Estimates for ideal, clean interfaces

| crystal | theory | remark | result |
|---|---|---|---|
| Ti(10-10)/Tb(10-10) interface | ML-predicted r2SCAN+rVV10 | - | work of separation per unit area 2.97 J m⁻² |
| V(110)–diamond-structured C(110) interface | ML-predicted r2SCAN+rVV10 | this method failed its lab check | interface separation energy 7.2 J m⁻² |
| SrTiO3(100)/Rb2CaH4(001) interface | ML-predicted r2SCAN+rVV10 | - | work of separation per unit area 0.66 J m⁻² |
| Ta2Ni(211)/CuScO2(10-10) interface | ML-predicted r2SCAN+rVV10 | this method failed a lab check: work of separation | work of separation per unit area 2.18 J m⁻² |
| Fe(110)–N-ended Ta2N(−12−11) interface | ML-predicted r2SCAN+rVV10 | this method has passed no lab check, and failed one on pairs that react | interface separation energy 3.81 J m⁻² |
| P6/mmm VB2(10-12) on Im-3m Ir3Ge7(100) | ML-predicted r2SCAN+rVV10 | - | work of separation per unit area 3.24 J m⁻² |
| Hf5Ge3(10-10)/SnS2(0001) interface | ML-predicted r2SCAN+rVV10 | this method failed a lab check: work of separation | work of separation per unit area 3.54 J m⁻² |
| ZrGe2(001)/Tb2O2Te(102) interface | ML-predicted r2SCAN+rVV10 | this method failed a lab check: work of separation | work of separation per unit area 1.15 J m⁻² |
| NbP(001)/TlF3(010) interface | ML-predicted r2SCAN+rVV10 | this method failed a lab check: work of separation | work of separation per unit area 6.38 J m⁻² |
| TiRe(110)/Bi2Ir2O7(110) interface | ML-predicted r2SCAN+rVV10 | - | work of separation per unit area 4.4 J m⁻² |
| ZrNi3(0001)/ErSb(100) interface | ML-predicted r2SCAN+rVV10 | - | work of separation per unit area 2.25 J m⁻² |
| Al(110)/CuScO2(10-10) interface | ML-predicted r2SCAN+rVV10 | this method failed a lab check: work of separation | work of separation per unit area 1.08 J m⁻² |
| Ti2GaC(10-10)/Hf2S(0001) interface | ML-predicted r2SCAN+rVV10 | - | work of separation per unit area 2.64 J m⁻² |
| FeB(001)/NiS(11-20) interface | ML-predicted r2SCAN+rVV10 | - | work of separation per unit area 2.32 J m⁻² |
| CaZnF4(001)/TaON(100) interface | ML-predicted r2SCAN+rVV10 | - | work of separation per unit area 2.26 J m⁻² |
| Cu3Al(001)/LiTl(111) interface | ML-predicted r2SCAN+rVV10 | - | work of separation per unit area 1.92 J m⁻² |